Estimated by a model fitted to DFT

{"compound": "cubic BAs", "space_group": "F-43m", "system": "Ga_B-H_i complex", "method": "ML-predicted HSE06", "binding energy (positive if they attract) (Ga_B(0) + H_i(0) → Ga_B–H_i(0)) [eV]": 0.06}
{"compound": "2H-WSe2", "space_group": "P63/mmc", "system": "nearest-neighbour configuration of a single Sr atom replacing W and N occupying one Se site", "method": "ML-HSE06", "association energy for N_Se(-1) + Sr_W(0) → N_Se–Sr_W(-1) [eV]": 0.84}
{"compound": "silicon", "system": "V_Si-Cr_i pair", "method": "estimated HSE06", "binding energy (attraction positive) for v_Si(-2) + Cr_i(+1) → v_Si–Cr_i(-1) [eV]": 2.68}
{"compound": "zinc-blende AlAs", "system": "vacancy of Al next to a vacancy of Al", "method": "estimated HSE06", "binding energy (positive if they attract) (v_Al(-2) + v_Al(-2) → v_Al–v_Al(-4)) [eV]": -0.63}
{"compound": "C", "space_group": "Fd-3m", "system": "Nb on C's site next to Si on C's site", "method": "estimated HSE06", "binding energy with the Fermi level at the conduction band's bottom [eV]": -0.69}
{"compound": "monoclinic Ga2O3", "system": "interstitial Cr next to interstitial Ni", "method": "ML-HSE06", "binding energy, neutral complex from neutral partners [eV]": 0.47}
{"compound": "monoclinic HfO2", "system": "As on Hf's site next to a vacancy of Hf", "method": "ML-estimated HSE06", "association energy for As_Hf(+1) + v_Hf(-1) → As_Hf–v_Hf(0) [eV]": 0.93}
{"compound": "zircon, ZrSiO4", "system": "Ta atom occupying a Si site paired with a Li atom at an interstitial site", "method": "estimated HSE06", "fixed-charge binding energy for Ta_Si(-1) + Li_i(+1) → Ta_Si–Li_i(0) [eV]": 1.13}
{"compound": "4H-SiC", "space_group": "P63mc", "system": "Br_C-Si_C complex", "method": "ML-predicted HSE06", "pair binding energy at total charge 0 [eV]": -0.03}
{"compound": "zinc-blende InP", "system": "first-neighbour pair formed by substitutional Li on the In site and Cl substituting for P", "method": "surrogate HSE06", "binding energy evaluated at mid-gap [eV]": 1.91}
{"compound": "rutile TiO2", "system": "Fe on Ti's site next to Si on Ti's site", "method": "estimated HSE06", "binding energy (Fermi level at the host's own trapped hole's level) [eV]": 0.16}
{"compound": "wurtzite AlN", "system": "C_N-Li_i pair", "method": "ML-predicted HSE06", "binding energy of the pair in charge state 0 [eV]": 0.98}
{"compound": "germanium", "system": "Zn on Ge's site next to a vacancy of Ge", "method": "ML-HSE06", "binding energy (positive if they attract) (Zn_Ge(-2) + v_Ge(-1) → Zn_Ge–v_Ge(-3)) [eV]": 0.52}
{"compound": "monoclinic ZrO2", "system": "Ti in place of one Zr atom next to interstitial Fe", "method": "ML-HSE06", "binding energy of the -2 complex [eV]": 0.4}
{"compound": "wurtzite GaN", "space_group": "P63mc", "system": "complex of a Hf atom occupying a Ga site and interstitial Ga", "method": "ML-predicted HSE06", "stabilization energy of the pair in Hf_Ga(+1) + Ga_i(+1) → Hf_Ga–Ga_i(+2) [eV]": -0.09}
{"compound": "hexagonal BN", "system": "calcium at a boron site next to lanthanum on the boron site", "method": "ML-predicted HSE06", "fixed-charge binding energy for Ca_B(-1) + La_B(0) → Ca_B–La_B(-1) [eV]": 0.82}
{"compound": "α-quartz GeO2", "space_group": "P3121", "system": "Li_i defect in the first coordination shell of Zr on the Ge sublattice", "method": "estimated HSE06", "equilibrium binding energy at the host's own trapped hole's level [eV]": -0.02}
{"compound": "wurtzite BeO", "system": "complex of boron at a beryllium site and magnesium replacing a beryllium atom", "method": "ML-estimated HSE06", "association energy for B_Be(+1) + Mg_Be(0) → B_Be–Mg_Be(+1) [eV]": 0.19}
{"compound": "sapphire (Al2O3)", "system": "Ni_Al-V_Al pair", "method": "ML-predicted HSE06", "binding energy evaluated at mid-gap [eV]": -0.83}
{"compound": "wurtzite ZnO", "system": "complex of C on the O site and a N atom occupying an O site", "method": "surrogate HSE06", "binding energy of the pair in charge state -1 [eV]": 0.46}
{"compound": "β-Si3N4", "system": "vacancy left by a missing Si atom adjacent to the N monovacancy", "method": "ML-predicted HSE06", "pair binding energy (v_N(+1) + v_Si(0) → v_N–v_Si(+1)) [eV]": 3.35}
{"compound": "zinc-blende GaAs", "space_group": "F-43m", "system": "Na on the Ga sublattice paired with one As atom in place of a host Ga atom at nearest-neighbour distance", "method": "ML-predicted HSE06", "binding energy when E_F lies at mid-gap [eV]": 1.12}
{"compound": "cubic Y2O3", "system": "Fe-on-Y substitution and the F-on-O substitution side by side", "method": "ML-predicted HSE06", "binding energy evaluated at the conduction band's bottom [eV]": 0.17}
{"compound": "In0.5Ga0.5As, with In and Ga in alternate (001) planes (the real alloy is mostly random)", "system": "nearest-neighbor pair of Mg in place of one Ga atom and substitutional Li on the Ga sublattice", "method": "ML-estimated HSE06", "binding energy, neutral complex from neutral partners [eV]": 0.18}
{"compound": "cubic GaP", "system": "first-neighbour pair formed by C at an interstitial site and one As atom in place of a host Ga atom", "method": "surrogate HSE06", "binding energy associated with As_Ga(+1) + C_i(0) → As_Ga–C_i(+1) [eV]": 1.11}
{"compound": "rock-salt MgO", "system": "N substituting for O and the In_Mg substitutional defect on neighbouring sites", "method": "surrogate HSE06", "neutral-state association energy [eV]": 4.65}
{"compound": "α-quartz SiO2", "space_group": "P3221", "system": "F_i-O_i pair", "method": "ML-HSE06", "binding energy of the pair in charge state -1 [eV]": 0.91}
{"compound": "tetragonal SrTiO3", "system": "N on O's site next to interstitial Ni", "method": "ML-predicted HSE06", "binding energy of the pair in charge state 0 [eV]": 0.25}
{"compound": "InGaZnO4", "space_group": "P2/m", "system": "Hf substituting for In next to P replacing a Ga atom, an ordered alloy", "method": "ML-HSE06", "energy gain upon Hf_In(+1) + P_Ga(0) → Hf_In–P_Ga(+1) [eV]": 0.19}
{"compound": "ZnTe", "space_group": "F-43m", "system": "interstitial Na next to an O interstitial", "method": "surrogate HSE06", "complex binding energy for total charge +1 [eV]": 0.27}
{"compound": "rutile SnO2", "system": "N substituting for O with a single H interstitial as its nearest neighbour", "method": "ML-HSE06", "binding energy (positive if they attract) (N_O(0) + H_i(+1) → N_O–H_i(+1)) [eV]": 0.11}